{"formula": "F-43m GaSb(100) contacted by Fd-3m PrPt2(100), coincidence cell 2", "xc": "ML-r2SCAN+rVV10 with HSE06 band edges", "remark": "this method failed a lab check; 4f levels left out", "n-SBH [eV]": 0.47}